Estimates from a network trained on simulations for known or invented materials.

When TaSr6W3 in P21/m is calculated with ML-r2SCAN meta-GGA, the ρλ figure of merit along the worst transport axis is 88 ×10⁻¹⁶ Ω m².